# Learned estimates of DFT results for known or invented materials (not simulated directly)

| formula | space group | case | method | remark | result |
|---|---|---|---|---|---|
| BiS$_3$O$_6$ | Cmmm, orthorhombic | (021) slab | ML-r²SCAN | - | surface formation energy 0.09 J/m² |
| Al$_2$AsP | R3m, rhombohedral | As-on-Al antisite | ML-r²SCAN with HSE06 band edges | further charges may be stable | ε(0/−) − E$_v$ 2.16 eV |
| strontium iron zinc nitride (Sr$_2$Fe$_2$Zn$_2$N) | C2/m, monoclinic | - | ML-r²SCAN | - | B$_0$ 54 GPa |
| ErAu/Si(110) Schottky contact, with segregated Sb | - | - | ML-r²SCAN | - | interface energy E$_{int}$ 0.47 J/m² |
| monolayer GaTe on Ga(010) | - | - | ML-r²SCAN+rVV10 | - | work per unit area to rigidly separate the interface 0.41 J/m² |
| Ge$_{0.96875}$Sn$_{0.03125}$/Si$_{0.75}$Ge$_{0.25}$ heterojunction, pseudomorphic on InP(110) | - | - | ML-HSE06 with spin–orbit coupling | this method failed a lab check | conduction band offset of Si$_{0.75}$Ge$_{0.25}$ with respect to Ge$_{0.96875}$Sn$_{0.03125}$ -0.01 eV |
| Hf-Ta-Mn-Fe compound Hf$_3$TaMn$_3$Fe$_5$ | P3m1, trigonal | (10$\bar{1}$0) slab | an ML model of the study of adsorption in HSE06+D4 (starting from r²SCAN's structures) | - | S adsorption energy (HSE06+D4) -3.75 eV |
| strontium copper silver nitride (Sr$_4$CuAgN$_2$) | Amm2, orthorhombic | - | ML-r²SCAN | - | plasma frequency 1.11 eV |
| amorphous Si37Al35Ta28 oxide | - | - | ML-r²SCAN | a learned potential made the glass | estimated E$_{gap}$ (incl. tail states) 3.77 eV |
| amorphous Si22As10Sb5Se63 | - | - | ML-r²SCAN+D3 | a learned potential made the glass | estimated band gap E$_g$ excluding band-tail states 2.09 eV |
| rubidium magnesium fluoride (RbMgF$_3$) | Pm$\bar{3}$m, cubic | Mg interstitial | ML-r²SCAN with HSE06 band edges | further charges may be stable | ε(+/0) − E$_v$ 8.25 eV |
| Sc$_2$SeS$_2$ | Fddd, orthorhombic | (010) slab | ML-r²SCAN+rVV10 | - | VBM depth below vacuum 5.73 eV |
| NiSi on F-terminated diamond(110) | - | - | ML-r²SCAN | - | interface energy E$_{int}$ -2.97 J/m² |
| C4H5CdClN2O3 | P21/c | (100) surface, from the bulk band edges | ML-HSE06 | - | VBM depth below vacuum 7.58 eV |
| V$_3$Zn$_2$AgPt$_2$O$_{12}$ | P$\bar{1}$, triclinic | - | ML-HSE06 | - | estimated band gap 2.37 eV |
| Ag$_3$PSe$_4$(110) deposited on Au(100) | - | - | ML-r²SCAN+rVV10 | this method failed a lab check | ideal work of separation 1.07 J/m² |
| amorphous Ge23Si9Se56S12 | - | - | ML-r²SCAN | a learned potential made the glass | ε$_s$ 7.08 |
| tetragonal PbTiO$_3$(100) deposited on In(110), lattice match 4 | - | - | ML-r²SCAN+rVV10 | this method failed a lab check | ideal work of separation 0.77 J/m² |
| Y3CuSiSe7 | P63 | - | ML-r²SCAN+rVV10 | - | isotropic average of the lattice thermal conductivity tensor at 300 K without isotopic disorder (phonon Boltzmann equation, r2SCAN meta-GGA) 1.49 W m-1 K-1 |
| HfSi$_2$/Ge(100) Schottky contact | - | - | ML-r²SCAN | - | interface energy E$_{int}$ 0.68 J/m² |
| C$_{10}$H$_{11}$N$_3$O$_3$ | Cc, monoclinic | - | ML-r²SCAN, quasi-harmonic to first order | - | direction-averaged linear expansion coefficient α$_L$(300 K) computed with the r2SCAN functional 21.8 10⁻⁶/K |
| P-3m1 MgO2H2(0001) on Fm-3m GeTe(110) | - | - | ML-r²SCAN+rVV10 with HSE06 band edges | - | valence band offset of MgO$_2$H$_2$ with respect to GeTe -1.13 eV |
| Sc7ZrO4 | P1 | (-111) surface | ML-BEEF-vdW, on RPBE's structures | - | ΔE$_{ads}$ of S* (DFT, BEEF-vdW) -3.88 eV |
| vanadium niobium nitride (VNbN$_2$) | P4/mmm, tetragonal | neutral vacant N site, N-rich chemical potentials | ML-r²SCAN | - | defect formation enthalpy ΔH$_f$ 1.75 eV |
| Cd0.1875Mg0.8125Te/Zn0.4375Cd0.5625Te on CdTe(001) | - | - | ML-HSE06 with spin–orbit coupling | this method failed a lab check | conduction band offset of Zn$_{0.4375}$Cd$_{0.5625}$Te with respect to Cd$_{0.1875}$Mg$_{0.8125}$Te -0.61 eV |
| calcium iron phosphide (Ca$_2$Fe$_6$P$_5$) | I4/mmm, tetragonal | - | ML-r²SCAN | - | plasma frequency 1.78 eV |
| Mg$_3$In$_3$Ga$_6$Pd$_2$Rh$_4$ | I222, orthorhombic | - | ML-r²SCAN | - | B$_0$ 113 GPa |
| hafnium iron silver germanide (Hf$_2$Fe$_2$Ag$_6$Ge) | Cmme, orthorhombic | - | ML-r²SCAN | - | formation energy from the elements -0.04 eV/atom |
| amorphous Zn54Sn32Al14 oxide | - | - | ML-r²SCAN+rVV10 | a learned potential made the glass | density (d) 5.72 g/cm^3 |
| lithium scandium oxide (LiScO$_2$) | Pnma, orthorhombic | (011) slab, from the bulk band edges | ML-r²SCAN+rVV10 | - | VBM depth below vacuum 5.14 eV |
| Cr-Be-Al compound CrBe$_4$Al | P$\bar{3}$m1, trigonal | (10$\bar{1}$1) slab | ML-r²SCAN | - | surface formation energy 2.21 J/m² |
| amorphous S-Se-In (31 at.% Se and 5 at.% In, balance S) | - | - | ML-r²SCAN+rVV10 | a learned potential made the glass | E$_{form}$ 0.05 eV/atom |